ML estimates for materials that may not exist (not first-principles results).

When Sr₄V₂CrMo₃S₃O₁₂ (R3̄, No. 148) is calculated with ML-r2SCAN+U, the min(E_non-FM) − EFM is -124 meV per magnetic atom. When ErScCoSi₂ (Cmme, No. 67) is calculated with ML-r2SCAN (remark: 4f moments left out), the min(E_non-FM) − EFM is -1 meV per magnetic atom.